Q: What does ML-DFT (r2SCAN) give for Sc15GdO24 (space group C2)?
A: The vibrational free energy (1000 K) is -186 meV/atom.

Task: estimate the ML-DFT (r2SCAN) result for YSi2N3 (space group P21/c).
Answer: vibrational free energy (1000 K) -137 meV/atom

Task: estimate the ML-DFT (r2SCAN) result for Sr3Y2C2O10 (space group C2/c).
Answer: vibrational free energy (1000 K) -211 meV/atom

Task: estimate the ML-DFT (r2SCAN) result for Mg6BaZnO8 (space group P4/mmm, #123).
Answer: vibrational free energy (1000 K) -212 meV/atom

Q: What does ML-DFT (r2SCAN) give for NiCu2O4 (space group I41/a, #88)?
A: The vibrational free energy (1000 K) is -196 meV/atom.

Task: estimate the ML-r²SCAN+rVV10 result for Cs3Gd2Br9 (space group R-3c, #167).
Answer: vibrational free energy (1000 K) -594 meV/atom

Task: estimate the ML-DFT (r2SCAN) result for Zr2Pd2InPt (space group I-42d, #122).
Answer: vibrational free energy (1000 K) -437 meV/atom

Q: What does ML-r²SCAN+rVV10 give for Mn4Se3S (space group Pmn21, #31)?
A: The vibrational free energy (1000 K) is -421 meV/atom.

Task: estimate the ML-DFT (r2SCAN) result for CaCd2As2 (space group I4/mmm, #139).
Answer: vibrational free energy (1000 K) -494 meV/atom

Task: estimate the ML-r²SCAN+U+rVV10 result for KMoCl3 (space group C2/c, #15).
Answer: vibrational free energy (1000 K) -427 meV/atom

Task: estimate the ML-r²SCAN+U result for Li3Mg2FeO6 (space group C2/m).
Answer: vibrational free energy (1000 K) -157 meV/atom

Q: What does ML-r²SCAN+rVV10 give for Si2In3S7 (space group Cmc21)?
A: The vibrational free energy (1000 K) is -363 meV/atom.

Q: What does ML-DFT (r2SCAN) give for Nb3Cr3N (space group Fd-3m, #227)?
A: The vibrational free energy (1000 K) is -288 meV/atom.

Task: estimate the ML-r²SCAN+rVV10 result for TlCu3BiBO6 (space group P-1, #2).
Answer: vibrational free energy (1000 K) -282 meV/atom

Q: What does ML-DFT (r2SCAN) give for Ba2Bi2O2S3 (space group C2/m, #12)?
A: The vibrational free energy (1000 K) is -412 meV/atom.

Task: estimate the ML-DFT (r2SCAN) result for GdRhIrO6 (space group P-31c).
Answer: vibrational free energy (1000 K) -221 meV/atom

Q: What does ML-r²SCAN+rVV10 give for InS (space group Cmc21, #36)?
A: The vibrational free energy (1000 K) is -409 meV/atom.

Task: estimate the ML-DFT (r2SCAN) result for RhPtSi4 (space group R-3m, #166).
Answer: vibrational free energy (1000 K) -293 meV/atom

Q: What does ML-r²SCAN+rVV10 give for Ba3GaO (space group Pm-3m)?
A: The vibrational free energy (1000 K) is -533 meV/atom.

Q: What does ML-r²SCAN+U give for FeVF6 (space group P-1, #2)?
A: The vibrational free energy (1000 K) is -259 meV/atom.

Q: What does ML-DFT (r2SCAN) give for PbAuAsO4 (space group P2/c, #13)?
A: The vibrational free energy (1000 K) is -300 meV/atom.

Task: estimate the ML-r²SCAN+rVV10 result for K4Sr2GeTe8S2 (space group P-1, #2).
Answer: vibrational free energy (1000 K) -522 meV/atom

Q: What does ML-r²SCAN+rVV10 give for TiMnSb2Se2S5 (space group P1)?
A: The vibrational free energy (1000 K) is -396 meV/atom.

Q: What does ML-DFT (r2SCAN) give for TiFeP (space group Pnma, #62)?
A: The vibrational free energy (1000 K) is -265 meV/atom.